Machine-learning estimates, not calculations

Q: What does ML-HSE06 give for Ni_int [+1] in HfSiO4 (space group I41/amd) (zircon-type)?
A: The migration barrier is 0.43 eV.

Task: estimate the estimated r2SCAN result for Br on interstitial sites, q = +3 in zinc-blende CdTe.
Answer: migration barrier 0.9 eV